# A fitted model's guesses for known or invented materials

When AsSbTe glass (atomic ratio As:Sb:Te = 32:16:52) is calculated with ML-r2SCAN+D3 (remark: a learned potential made the glass), the formation energy E_f is 0.1 eV per atom.
When La₁₅.₅Si₁₀Ta₉O₆₅.₆ glass is calculated with ML-DFT (r2SCAN) (remark: a learned potential made the glass), the formation energy E_f is -3.3 eV per atom.
When amorphous Ni26As12Se28Te34 is calculated with ML-r2SCAN+D3 (remark: a learned potential made the glass), the formation energy E_f is -0.3 eV per atom.
We ran ML-r2SCAN+D3 on amorphous Ge12Sb22Te66 (remark: a learned potential made the glass) and found that its formation energy E_f is 0.0 eV per atom.
When amorphous Sb83Sr17 oxynitride with 22% N is calculated with ML-DFT (r2SCAN) (remark: a learned potential made the glass), the formation energy E_f is -1.6 eV per atom.
When amorphous As24Ge10Se66 is calculated with ML-r2SCAN+D3 (remark: a learned potential made the glass), the formation energy E_f is -0.1 eV per atom.
We ran ML-DFT (r2SCAN) on Mg₂₂.₆Al₁₁.₁Si₉O₅₇.₃ glass (remark: a learned potential made the glass) and found that its formation energy E_f is -3.0 eV per atom.
We ran ML-r2SCAN+D3 on amorphous Ge33Se67 (remark: a learned potential made the glass) and found that its formation energy E_f is -0.2 eV per atom.
When Y₂₁.₄Ti₁₁.₆Si₂.₆Sr₁.₉O₆₂.₅ glass is calculated with ML-DFT (r2SCAN) (remark: a learned potential made the glass), the formation energy E_f is -3.4 eV per atom.
When Si₂₄.₃La₁₂.₉Ti₂O₃₉N₂₁.₉ glass is calculated with ML-DFT (r2SCAN) (remark: a learned potential made the glass), the formation energy E_f is -2.5 eV per atom.
When Te₂₆.₁Sc₈.₇O₆₅.₂ glass is calculated with ML-DFT (r2SCAN) (remark: a learned potential made the glass), the formation energy E_f is -1.9 eV per atom.
When GeTeSe glass (atomic ratio Ge:Te:Se = 30:44:26) is calculated with ML-r2SCAN+D3 (remark: a learned potential made the glass), the formation energy E_f is 0.0 eV per atom.
We ran ML-DFT (r2SCAN) on Mg₂₂Si₁₈.₇O₅₉.₃ glass (remark: a learned potential made the glass) and found that its formation energy E_f is -2.9 eV per atom.
We ran ML-DFT (r2SCAN) on Al₂₂.₄Si₁₂.₉Sr₂.₇O₆₂ glass (remark: a learned potential made the glass) and found that its formation energy E_f is -3.1 eV per atom.
When Ta₁₁.₉Si₁₁.₂La₉.₉O₆₇ glass is calculated with ML-DFT (r2SCAN) (remark: a learned potential made the glass), the formation energy E_f is -3.2 eV per atom.
When AsSe glass (atomic ratio As:Se = 28:72) is calculated with ML-r2SCAN+D3 (remark: a learned potential made the glass), the formation energy E_f is 0.0 eV per atom.